Q: What does ML-r2SCAN give for Y2Ni5Ga4 [Fmmm]?
A: The estimated energy gap is 0.00 eV.

Q: What does ML-r2SCAN give for CuGe6Pt19Zr3 [I4/mmm, #139]?
A: The estimated energy gap is 0.00 eV.

Task: estimate the ML-r2SCAN result for RbSrAlH6 (rubidium strontium aluminum hydride) [F-43m, #216].
Answer: estimated energy gap 3.02 eV

Task: estimate the ML-r2SCAN+U+rVV10 result for TiVF7 (titanium vanadium fluoride) [C2/m, #12].
Answer: estimated energy gap 1.51 eV